crystal  symmetry  system  method  formation energy of a close antisite pair [eV]
La6SO12  R-3  S and La on each other's sites, charge: 0  ML-r2SCAN  4.06